These calculated values have been blurred a little, so none is exact.

If approximate HSE06 is used for interstitial Ti (Ti_i) diffusion in β-Si3N4 (P6_3/m, q = +2, unpaired electrons: 2), the resulting migration barrier E_m in the [0 0 1] direction is 0.85 eV.
The approximate r2SCAN migration barrier E_m in the [0 0 1] direction for vacancy-assisted diffusion of substitutional W on Hf sites in monoclinic HfO2 (P2_1/c, q = -2) (remark: The r2SCAN search in the smaller supercell gave a path whose top lies 0.2 eV above this path's highest saddle in that same cell) is 3.0 eV.
With exchange and correlation described by approximate r2SCAN, the upper bound for the barrier height of long-range 3-D migration for interstitial F (F_i) diffusion in WC-type TaN (P-6m2) (remark: In r2SCAN a form with the displaced host atom further from the guest, or the host further rearranged, lies up to 1.2 eV below the lowest compact form) is 5.1 eV.
In the case of interstitial Na (Na_i) diffusion in zinc-blende CdTe (F-43m, q = +1), the migration barrier for 3D percolation from approximate r2SCAN is 0.41 eV.
The approximate r2SCAN number for the ΔE_seg (Al0.5Ga0.5As bulk → interface) of a substitutional Cd impurity (Al or Ga site) at the Al0.5Ga0.5As/GaAs(001) interface (1.56×10¹⁴ cm⁻²) is about 0.01 eV.
